Machine-learning estimates, not calculations

bixbyite Y2O3, Ga interstitial migration, singly negative by surrogate DFT (r2SCAN) => migration barrier 0.99 eV
BN (space group F-43m), Cl migration by the vacancy mechanism, zinc-blende, on N's site, paired with a vacancy of N, charge +3 by ML-predicted DFT (r2SCAN) => migration barrier 6.79 eV
Si, Sn interstitial migration, singly positive by ML-hybrid DFT (HSE06) => migration barrier 1.16 eV
4H-SiC, Hf interstitial migration, doubly positive by ML-predicted DFT (r2SCAN) => migration barrier 2.22 eV
ZnTe, migration of the As_{Te}–V_{Te} pair, singly negative by estimated DFT (r2SCAN) => migration barrier 2.05 eV
rutile SnO2, N interstitial migration, singly negative by surrogate DFT (r2SCAN) => migration barrier 1.32 eV
GaAs, Ta interstitial migration, doubly positive by estimated DFT (r2SCAN) => migration barrier 1.84 eV
wurtzite BeO, migration of the Ta_{Be}–V_{Be} pair, singly positive by estimated DFT (r2SCAN) => migration barrier 2.69 eV